These calculated values have been blurred a little, so none is exact

| compound | space group | case | functional | remark | result |
|---|---|---|---|---|---|
| HfSiO4 | I41/amd | F on O's site next to N on O's site | approximate HSE06 hybrid DFT | F_O–N_O(+5) may not be converged; the host may rearrange around F_O–N_O(+5) | transition level below conduction band (+5/+3) 6.88 eV |
| anatase titanium dioxide | - | O-site N adjacent to a missing O atom | approximate HSE06 hybrid DFT | N_O–v_O(+7) may not be converged; N_O–v_O(+1) is lower with its parts further apart; a level of N_O–v_O may be missing | transition level below conduction band (+7/+1) 1.04 eV |
| α-quartz silica | P3_221 | Si-site Mg adjacent to Si-site Zr | approximate HSE06 hybrid DFT | Mg_Si–Zr_Si(0) has rearranged away from the named sites; the host may rearrange around Mg_Si–Zr_Si(0) | transition level below conduction band (0/-2) 4.17 eV |
| monoclinic hafnium oxide | - | Hf-site Al adjacent to Hf-site Ca | approximate HSE06 hybrid DFT | the host may rearrange around Al_Hf–Ca_Hf(-1) | transition level below conduction band (-1/-3) 3.21 eV |
| hexagonal boron nitride | - | N-on-B antisite | approximate HSE06 hybrid DFT | - | transition level below conduction band (+1/0) 3.53 eV |